Predictions of a model fitted to DFT for possibly hypothetical materials (not calculations)

MoB/AlGaSb2(001) Schottky contact by ML-r2SCAN with HSE06 band edges (remark: this method failed a lab check) -> φBn 0.5 eV
Cd12 Na2 S15 (P1) by ML-r2SCAN+rVV10 -> compression modulus 50 GPa
Al3 Ge1 Ti12 (Pmmm) by ML-r²SCAN -> ρ(300 K) 102 micro-ohm cm
Si0.58Sr0.42O0.84N0.493 glass by ML-r2SCAN+rVV10 (remark: a learned potential made the glass) -> Young's modulus of elasticity 86 GPa
As4 Nb9 S8 (P-62m) by ML-r²SCAN -> compression modulus 85 GPa
ZnAlPS (Pbca), P migration by the vacancy mechanism, charge: 3, path: the easiest by ML-HSE06 on a learned potential's paths -> activation barrier for hopping 1.7 eV
Mo3 Ti4 Zn1 (P4/nmm) by ML-r²SCAN -> ρ(300 K) 46 micro-ohm cm
66.3TiO2·10.7Al2O3·15.4SiO2·7.7Ta2O5 glass by ML-r2SCAN+rVV10 (remark: a learned potential made the glass) -> gravimetric density 4.2 g/cm3
Sb(0001) coating on TiB(210) (FeB type) by ML-r2SCAN+rVV10 (remark: this method failed a lab check) -> reversible work per unit area to separate the interface into two free surfaces 1.5 J m⁻²
Pm-3m TbMg(110) on Fmmm Cs2P3(111) by ML-r2SCAN+rVV10 (remark: this method failed a lab check) -> work per unit area to separate the interface into two free surfaces 0.9 J m⁻²
Au (Fm-3m), dilute limit of Hf doping by ML-r²SCAN -> heat of solution with respect to the pure elemental solute -1.8 eV
Ta2Co3V (P63/mmc), (11-22) surface by ML-RPBE -> energy of adsorption of HCOO (GGA-RPBE) -2.7 eV
Hf1 S3 Sr1 (Pnma), Nb atom occupying a Hf lattice site by ML-DD-RSH-CAM (remark: further charges may be stable) -> ε(0/+1) − Ev 1.4 eV
Be4 Hg3 S7(210) (C2) by ML-r²SCAN -> surface formation energy 0.4 J m⁻²
Ag1 Ba1 O8 Se2 (P-1), O self-interstitial by ML-r2SCAN with HSE06 band edges (remark: further charges may be stable) -> ε(0/+1) − Ev 1.2 eV
tetragonal CuAu(101)/tetragonal HfO2(101) interface by ML-r2SCAN+rVV10 with HSE06 band edges (remark: this method failed a lab check) -> φBn 2.5 eV